Compound; Symmetry; Method; Bulk modulus [GPa]
Ti6TaCo5; Immm, #71; ML-DFT-r2SCAN; 154
Y5Si4Cu; P4/mmm; ML-DFT-r2SCAN; 81
Mg2Ge2AsP3; C2, #5; ML-r²SCAN+rVV10; 68
Sr3OsO6; P-1, #2; ML-DFT-r2SCAN; 104
YSc4Si4; P212121, #19; ML-DFT-r2SCAN; 91
Ca2Cu3Zn2; C2/m; ML-DFT-r2SCAN; 58
YbMgNbZn; C2/c, #15; ML-DFT-r2SCAN; 64
Mn3ZnGa2Au7; Imm2, #44; ML-DFT-r2SCAN; 115
ScZrSe2; Amm2, #38; ML-DFT-r2SCAN; 104
Ca2AuPd3; Cm, #8; ML-DFT-r2SCAN; 92
Ca2Sc3SnO2; Fm-3m, #225; ML-DFT-r2SCAN; 84
PdGa4; Immm, #71; ML-DFT-r2SCAN; 82
Zr3PtAu4; I4/mmm, #139; ML-DFT-r2SCAN; 162
Sc2MgRh4Zn; R-3m; ML-DFT-r2SCAN; 154
KNaEuTi4BiO12; P2, #3; ML-DFT-r2SCAN; 110
Ru2AlSb; P4mm, #99; ML-DFT-r2SCAN; 187
CrGeFeO6; P42nm; ML-r²SCAN+U; 238
Sr2Pd2Zn3; C2/m; ML-DFT-r2SCAN; 55
In6ScGe2S14; P1, #1; ML-DFT-r2SCAN; 33
C6H4N3NaZn3S; P21/c; ML-r²SCAN+rVV10; 24
Cu2AlPdTe4; Pmn21, #31; ML-r²SCAN+rVV10; 61
Co2RhSi; Amm2; ML-DFT-r2SCAN; 219
Sc6IrO12; R-3, #148; ML-DFT-r2SCAN; 179
Sr2Ca5Sn2Hg2H2Pb; P4/nmm, #129; ML-DFT-r2SCAN; 38
SrInGe; C2/m, #12; ML-DFT-r2SCAN; 41
La5Y3Sb8; R-3m, #166; ML-r²SCAN+rVV10; 60
Mg2Zr3O8; C2/m, #12; ML-DFT-r2SCAN; 114
Gd5As2O10I; C2/m, #12; ML-DFT-r2SCAN; 92
ZrTiO2; P-3m1; ML-r²SCAN+rVV10; 198
BiRhO4; I41md, #109; ML-DFT-r2SCAN; 175
Ba2H5; I41/amd, #141; ML-DFT-r2SCAN; 33
LaPr4Mg5; C2/c, #15; ML-DFT-r2SCAN; 35